These calculated values have been blurred a little, so none is exact

At the approximate HSE06 level, interstitial cobalt beside a Sn_Si substitution in diamond cubic Si shows an energy lowering upon pairing, Sn_Si(0) + Co_i(+1) → Sn_Si–Co_i(+1) of -0.38 eV.
According to approximate HSE06, a single Sc atom replacing Hf as a nearest neighbour of the Sn_Hf substitutional defect in m-HfO2 (remark: the host may rearrange around Sc_Hf(+1)) has an energy lowering upon pairing, Sc_Hf(+1) + Sn_Hf(+1) → Sc_Hf–Sn_Hf(+2) of -0.45 eV.